Predictions of a model fitted to DFT for possibly hypothetical materials (not first-principles results):

CuPd5Mg2 in Pbam, No. 55
functional: ML-r2SCAN
estimated electronic band gap: 0.00 eV

Sb2Br5Cl in P1, No. 1
functional: ML-r2SCAN+rVV10
electron effective mass m*: 1.06 mₑ

Ni7ZnMg24O32 in Pm-3m, No. 221
functional: ML-r2SCAN+U
electron effective mass m*: 4.8 mₑ

amorphous Se0.43Ge0.28Te0.25As0.04
functional: ML-r2SCAN
remark: a learned potential made the glass
εs: 12.8